Rough figures, taken from calculations and perturbed at random

hexagonal GaN, vacant N site beside P replacing a N atom
functional: approximate HSE06
CBM-referenced depth of ε(+3/+1): 2.74 eV

bixbyite In2O3, N atom occupying an O site next to Sn on the In site
functional: approximate HSE06
energy of the +1/0 transition below the conduction band bottom: 1.52 eV

4H-SiC (space group P63mc), phosphorus substituting for silicon paired with the silicon vacancy
functional: approximate HSE06
remark: P_Si–v_Si can rearrange into a lower defect
E_C − ε(-2/-3): 0.55 eV

beta-Si3N4, O on N's site next to P on Si's site
functional: approximate HSE06
+2/0 level below the conduction band minimum: 3.83 eV

β-Ga2O3, substitutional In on the Ga site directly beside a vacant Ga site
functional: approximate HSE06
remark: In_Ga–v_Ga(+1) can rearrange into a lower defect; In_Ga–v_Ga can rearrange into a lower defect; the host may rearrange around In_Ga–v_Ga(+1)
+1/0 thermodynamic level below the CBM: 3.31 eV

corundum (Al2O3), Y occupying one Al site in the first coordination shell of substitutional C on the Al site
functional: approximate HSE06
CBM-referenced depth of ε(0/-1): 3.3 eV

bulk 2H-MoS2, F on the S sublattice next to P substituting for S
functional: approximate HSE06
0/-1 transition level relative to the CBM (downward): 0.41 eV